Compound & Symmetry & Method & Onset of direct absorption at 10 per μm [eV] \\
\hline
Sn$_{2}$Ge$_{4}$S$_{5}$ & #6 & ML-r2SCAN+rVV10 shifted to the HSE06 gap & 2.05 \\
Ca$_{2}$YLiSe$_{4}$ & #10 & ML-r2SCAN+rVV10 shifted to the HSE06 gap & 3.74 \\
Sc$_{2}$SnSe$_{4}$ & #63 & ML-r2SCAN+rVV10 shifted to the HSE06 gap & 2.29 \\
Na$_{6}$Mg$_{3}$Al$_{2}$Sn$_{2}$O$_{13}$ & #5 & ML-r2SCAN shifted to the HSE06 gap & 5.91 \\
adamite-type Zn$_{2}$(PO$_{4}$)(OH) & - & ML-r2SCAN shifted to the HSE06 gap & 7.09 \\
DyV$_{7}$O$_{19}$ & #188 & ML-r2SCAN shifted to the HSE06 gap & 4.02 \\
Ba$_{2}$YAlSe$_{5}$ & #36 & ML-r2SCAN+rVV10 shifted to the HSE06 gap & 3.79 \\
Tl2Sn2USe6 & C2/m & ML-r2SCAN shifted to the HSE06 gap with spin–orbit coupling & 1.81 \\
Ag$_{2}$PbPuS$_{4}$ & #10 & ML-r2SCAN+rVV10 shifted to the HSE06 gap & 1.45 \\
C$_{24}$H$_{18}$ClCo$_{2}$RbO$_{8}$ & #2 & ML-r2SCAN+rVV10 shifted to the HSE06 gap & 4.04 \\
C$_{12}$Te$_{9}$Cl$_{2}$CuN$_{3}$S & #9 & ML-r2SCAN+rVV10 shifted to the HSE06 gap & 1.74 \\
CsRbGeO$_{2}$S & #12 & ML-r2SCAN shifted to the HSE06 gap & 5.50 \\